Within ML-r²SCAN and r²SCAN+rVV10, Li3Tb2SmS6 (space group #115) is found to have a sub-bandgap reflectance of 0.16.
Np3Ti2Ga6Hg6O24 (space group #1) was studied in ML-r²SCAN+U and HSE06, where its sub-bandgap reflectance equals 0.14.
Within ML-HSE06, LaInF6 (space group #148) is found to have a sub-bandgap reflectance of 0.033.
KCO2N5 (space group P21/c) was studied in ML-r²SCAN, where its sub-bandgap reflectance equals 0.052.
Within ML-HSE06, La3WO6(BO3) (space group #173) is found to have a sub-bandgap reflectance of 0.11.
SrGe3Se4 (space group #6) was studied in ML-r²SCAN and r²SCAN+rVV10, where its sub-bandgap reflectance equals 0.31.
Within ML-HSE06, CaDy2Al2O7 (space group #139) is found to have a sub-bandgap reflectance of 0.10.
In2GaP3 (space group #119) was studied in ML-HSE06, where its sub-bandgap reflectance equals 0.25.
YNbIrO6 (space group #163) was studied in ML-r²SCAN+U and HSE06, where its sub-bandgap reflectance equals 0.16.
Y7Ti4BiO20 (space group #14) was studied in ML-r²SCAN and HSE06, where its sub-bandgap reflectance equals 0.14.
InB3N4 (space group #156) was studied in ML-HSE06, where its sub-bandgap reflectance equals 0.14.
RbLaZnTe3 (space group Cmcm) was studied in ML-r²SCAN and r²SCAN+rVV10, where its sub-bandgap reflectance equals 0.17.